Predictions of a model fitted to DFT (not simulated directly).

With ML-r2SCAN+rVV10, we obtain for tetragonal Ca16AlSn4Sb2P5 (I4/mcm) a distance to the next valence band of 0.004 eV. With ML-r2SCAN+rVV10, we obtain for CuPS2 (Pnma) a distance to the next valence band of 0.002 eV. With ML-r2SCAN+rVV10, we obtain for orthorhombic C4H2Cs2Co4 (P2_12_12_1) a distance to the next valence band of 0.009 eV. Calculations on monoclinic HgAl2Cl8 (C2/c) with ML-r2SCAN+rVV10 yield a distance to the next valence band of 0.003 eV. Calculations on C13H12N2O4Cl2 (P-1) with ML-r2SCAN+rVV10 yield a distance to the next valence band of 0.057 eV. With ML-r2SCAN, we obtain for monoclinic GeZr2O6 (C2/c) a distance to the next valence band of 0.071 eV. Calculations on cubic Rb2SeCl6 (Fm-3m) with ML-r2SCAN+rVV10 yield a distance to the next valence band of 0.401 eV. Calculations on monoclinic (C6H10N2)Br2 (P2_1/c) with ML-r2SCAN+rVV10 yield a distance to the next valence band of 0.000 eV. With ML-r2SCAN+rVV10, we obtain for monoclinic Cs2NaPaTe4 (P2/m) a distance to the next valence band of 0.176 eV. Calculations on rhombohedral Ca2ZrSnN4 (R-3m) with ML-r2SCAN+rVV10 yield a distance to the next valence band of 0.001 eV. Calculations on monoclinic ZnIn2I2F2 (C2/m) with ML-r2SCAN+rVV10 yield a distance to the next valence band of 0.518 eV. With ML-r2SCAN+rVV10, we obtain for hexagonal K5AgP2 (P6_3/mmc) a distance to the next valence band of 0.000 eV. Calculations on Se7H8N2In3Cr (P-1) with ML-r2SCAN+rVV10 yield a distance to the next valence band of 0.065 eV. Calculations on C5H8N4O3 (P21) with ML-r2SCAN+rVV10 yield a distance to the next valence band of 0.004 eV. With ML-r2SCAN, we obtain for RaGeO3 (P63/mmc) a distance to the next valence band of 0.004 eV. Calculations on K3SbO(CO3)(O2)2 (Cm) with ML-r2SCAN yield a distance to the next valence band of 0.119 eV. Calculations on monoclinic NaCd3Br7 (C2/m) with ML-r2SCAN+rVV10 yield a distance to the next valence band of 0.004 eV. Calculations on orthorhombic RbAlH4 (Pnma) with ML-r2SCAN yield a distance to the next valence band of 0.003 eV. Calculations on orthorhombic La2Sc2Ag4W3S15 (Pmn2_1) with ML-r2SCAN+rVV10 yield a distance to the next valence band of 0.001 eV. Calculations on tetragonal SrLaUN4 (I4mm) with ML-r2SCAN yield a distance to the next valence band of 0.146 eV. With ML-r2SCAN+rVV10, we obtain for triclinic C14H16Br2Pt2O6 (P-1) a distance to the next valence band of 0.107 eV. Calculations on trigonal Rb2MgP2S6 (P31c) with ML-r2SCAN+rVV10 yield a distance to the next valence band of 0.051 eV. Calculations on monoclinic Mg4MnSe5 (C2/m) with ML-r2SCAN+rVV10 yield a distance to the next valence band of 0.019 eV. With ML-r2SCAN+rVV10, we obtain for NaPrTe2 (R-3m) a distance to the next valence band of 0.002 eV.